Compound	Space group	Case	Functional	Formation energy [eV]
Ag2HgSnSe4	Pmn21	neutral Sn vacancy, Sn-rich	ML-r2SCAN	2.98
Bi3Tl2S2	R-3m	neutral S vacancy, S-rich	ML-r2SCAN	1.40
monoclinic Ni$_2$AlAs	P2$_1$/m	neutral vacancy on the As sublattice (VAs), in the arsenic-rich limit	ML-r2SCAN	2.14
C26H16N8O4	P-1	neutral C vacancy, C-rich	ML-r2SCAN	0.22
hexagonal AlMg$_3$N$_2$	P6$_3$/mmc	neutral vacancy on the Mg sublattice (VMg), in the magnesium-rich limit	ML-r2SCAN	1.42
triclinic Sr$_2$AcAgSe$_4$	P$\bar{1}$	neutral vacancy on the Ag sublattice (VAg), in the silver-rich limit	ML-r2SCAN+rVV10	0.96
Cs9Hg5TlTe5	I-4	neutral Te vacancy, Te-rich	ML-r2SCAN+rVV10	3.10
monoclinic CdBeO$_2$	P2$_1$/c	neutral vacancy on the Cd sublattice (VCd), in the cadmium-rich limit	ML-r2SCAN	4.81
TlBP4N8	C2/m	neutral N vacancy, N-rich	ML-r2SCAN	3.17
triclinic Zn$_5$Ga$_4$Cu$_3$AgTe$_4$Se$_9$	P1	neutral vacancy on the Te sublattice (VTe), in the tellurium-rich limit	ML-r2SCAN+rVV10	2.38
cubic ScLaPt	F$\bar{4}$3m	neutral vacancy on the Sc sublattice (VSc), in the scandium-rich limit	ML-r2SCAN	1.14
tetragonal LaAg$_2$VO$_5$	I4/mcm	neutral vacancy on the Ag sublattice (v$_{Ag}$), in the silver-rich limit	ML-r2SCAN	0.36